A machine-learned model estimated all of the following values to approximate the stated functional; they are not calculations or measurements. Some random noise has been added.

What does ML-HSE06 give for the neutral complex binding energy of the nearest-neighbour pair of F substituting for O and Cl at an interstitial site in GeO2 (P42/mnm)? 2.50 eV.
For B at a site normally held by Si located at the Si(110)/Sr boundary (remark: an idealized interface), ML-r2SCAN gives the dopant segregation energy (best interface site relative to the semiconductor interior, negative if the interface is preferred) as -0.17 eV.
The complex binding energy (sum of the two neutral formation energies minus that of the neutral pair) for silicon containing substitutional Pd on the Si site and Bi occupying one Si site as nearest neighbours, according to ML-HSE06, is 1.48 eV.
Within the ML-r2SCAN approximation, the work of adhesion (energy per area to part the interface into relaxed surfaces, leaving the impurity where the energy is lower) for In(101) on V-ended aluminium diboride-type VB2(0001) with H at a dose of 5.8e14 cm^-2 trapped beneath the film (remark: not checked against measurements) takes the value about 2.1 J/m².
Turning to the 1NN complex of the H_O substitutional defect with one Bi atom in place of a host Y atom in Y2O3, the ML-HSE06 neutral complex binding energy amounts to 3.54 eV.
Question: For substitutional As on the O site directly beside an extra Zn atom between lattice sites in rutile SnO2, what is the neutral-pair binding energy in ML-HSE06? Answer: 1.2 eV.
This section concerns Be at a site normally held by Ge sitting between the WGe2 film and the Ge(111) surface (remark: an idealized interface), whose dopant segregation energy (positive if the dopant prefers the semiconductor interior to every interface site) in ML-r2SCAN is -1.21 eV.
Using ML-HSE06, we find that the binding energy for a complex of P substituting for Si and the Si vacancy at nearest-neighbour separation in HfSiO4 (I41/amd) (remark: all defects neutral) is 3.9 eV.
ML-r2SCAN predicts the segregation energy (dopant energy at the best interface site minus that inside the semiconductor) for the Ag_i defect sitting between the Ru film and the Si(111) surface (remark: an idealized interface) to be -2.1 eV.
In this work, the relaxed separation work (lower of the values for leaving the impurity on the film or on the substrate) for a layer of Ir(111) on a substrate of V-ended aluminium diboride-type VB2(0001) with B at an areal density of 9.3 nm^-2 sandwiched between them (remark: this method has passed no lab check, and failed one on pairs that react) at the ML-r2SCAN+rVV10 level is about 4.9 J/m².
ML-r2SCAN predicts the interfacial work of separation (both surfaces relaxed, impurity retained by the one that binds it more strongly) for a film of Cu(111) on RuO2(100) (rutile structure) with 6.3e14 atoms/cm² of N at the interface (remark: not checked against measurements) to be about 1.2 J/m².
If ML-HSE06 is used for one H atom in place of a host Ge atom and Pd occupying one Ge site on neighbouring sites in Ge (Fd-3m), the resulting binding energy (cost of moving the two defects far apart, all species neutral) is 1.63 eV.
For a single Ga atom replacing Si at an interface site in the ScSi/Si(111) stack (remark: an idealized interface), ML-r2SCAN gives the segregation energy (energy change on moving the dopant from inside the semiconductor to its most stable interface site) as -0.4 eV.
Going by ML-r2SCAN, the dopant segregation energy (positive if the dopant prefers the semiconductor interior to every interface site) for the amorphous Si0.9Ge0.1O2/Si(001) heterointerface hosting As occupying one Si site (remark: an idealized interface; a learned potential made the glass) should be about -0.33 eV.
